Surrogate-model predictions

formula, method, remark, result
V(110)/Pd2Si(11−21) interface, surrogate r2SCAN+rVV10, "this method has passed no lab check, and failed one on pairs that react", work of interfacial separation per unit area 4.27 J/m²
orthorhombic Zr2Se(110) on a tetragonal Hf3Si2(110) substrate, surrogate r2SCAN+rVV10, -, interface separation energy 3.86 J/m²
Zr(0001)/TaN-terminated Ta2N(11−21) interface, surrogate r2SCAN+rVV10, "this method has passed no lab check, and failed one on pairs that react", work of interfacial separation per unit area 4.4 J/m²
Fm-3m NiSi2(110) on Pm-3m KMgH3(110), surrogate r2SCAN+rVV10, this method failed a lab check: work of separation, interface separation energy 1.3 J/m²
cubic CoSi(111) on a cubic Na(111) substrate, surrogate r2SCAN+rVV10, -, interface separation energy 1.78 J/m²
cubic LaH2(110) on a cubic ZnAl2O4(110) substrate, surrogate r2SCAN+rVV10, this method failed a lab check: work of separation, interface separation energy 1.52 J/m²
tetragonal NbGa3(112) on an orthorhombic IrSi(011) substrate, surrogate r2SCAN+rVV10, -, interface separation energy 3 J/m²
Fm-3m BaSe(100) on I4/mmm Rb2HgO2(001), surrogate r2SCAN+rVV10, -, interface separation energy 0.2 J/m²
orthorhombic PbO(100) on a rhombohedral MgPdF6(01-12) substrate, surrogate r2SCAN+rVV10, -, interface separation energy 0.61 J/m²
Zn(0001)/ReB2(10−10) interface, surrogate r2SCAN+rVV10, "this method has passed no lab check, and failed one on pairs that react", work of interfacial separation per unit area 2.76 J/m²
I4/mcm Ni2B(110) on P63/mmc ScTe(10-10), surrogate r2SCAN+rVV10, -, interface separation energy 2.18 J/m²
cubic MgCu2(110) on a hexagonal Cr2AlC(10-10) substrate, surrogate r2SCAN+rVV10, -, interface separation energy 2.49 J/m²
hexagonal TaB2(0001) on an orthorhombic Cr3C2(001) substrate, surrogate r2SCAN+rVV10, -, interface separation energy 5.52 J/m²
cubic V3Ge(110) on a hexagonal Zr2InN(10-10) substrate, surrogate r2SCAN+rVV10, -, interface separation energy 2.92 J/m²
cubic Cu(100) on a hexagonal Sr(10-11) substrate, surrogate r2SCAN+rVV10, -, interface separation energy 1.86 J/m²
Im-3m Ir3Ge7(100) on P-4m2 InGaSb2(001) [zincblende (100)], surrogate r2SCAN+rVV10, this method failed a lab check: work of separation, interface separation energy 1.47 J/m²